# Machine-learning estimates for materials that may not exist

When LiCu3Re6Te3S8 (R-3c) is calculated with ML-DFT-r2SCAN, the r2SCAN-calculated ε_inf is 9.2.